ML-DFT-r2SCAN gives amorphous Co77Ti23 (remark: a learned potential made the glass; the modulus is about 15% above a fully relaxed glass's) a Young's modulus of 150 GPa.

ML-r2SCAN with HSE06's shift predicts that amorphous Ge42Te29Se29 (remark: a learned potential made the glass; this method failed a lab check) has a predicted Tauc gap of 0.66 eV.

ML-r2SCAN+rVV10 with HSE06 band edges gives the Ag(100)/1L MoSe2 junction (remark: this method failed a lab check) an electron barrier of 0.53 eV.

an ML model of a dielectric-dependent hybrid + SOC gives BaSnO3/KTaO3 on LaScO3(001) (remark: this method failed a lab check) an electron barrier from the first layer into the second of 0.57 eV.

ML-r2SCAN+rVV10 gives Ca(111) on MoB(112) (α-MoB structure) (remark: this method failed a lab check) a work of separation of 2.41 J/m².

ML-DFT-r2SCAN predicts that the VPt2–ZnO(000-1) interface has an interface energy of 0.83 J/m².

ML-DFT-r2SCAN gives AlFe2Pd2(1 1 -1) surface (space group C2/c, No. 15) a surface energy of 1.79 J/m².

ML-DFT-r2SCAN predicts that the (210) surface of Co14Mg (space group P42/mnm) has a surface energy of 2.25 J/m².